ML estimates for real and hypothetical materials (not calculations)

cubic Cs$_{2}$KPCl$_{6}$ in Fm-3m, no. 225 by ML-HSE06 => predicted VBM–CBM gap 4.03 eV
orthorhombic Be$_{3}$Rh$_{2}$F$_{12}$ in Pmn2$_{1}$, no. 31 by ML-HSE06 => predicted VBM–CBM gap 3.57 eV
cubic ordered TlAs$_{0.125}$P$_{0.875}$ in F-43m, no. 216 by ML-HSE06 with spin-orbit coupling => predicted VBM–CBM gap 0.00 eV
GeC in R3m by ML-DD-r2SCANH => predicted VBM–CBM gap 2.90 eV